a-SiO2/a-HfO2 (oxide layer: 75% Mo + 25% Ce) | ML-r²SCAN (remark: a learned potential made the glass; this method failed a lab check; the HfO2 is largely crystalline) | Vth change: -0.40 V
a-SiO2/a-HfO2 (oxide layer: 75% Ce + 25% Sr) | ML-r²SCAN (remark: a learned potential made the glass; this method failed a lab check; the HfO2 is largely crystalline) | Vth change: -0.59 V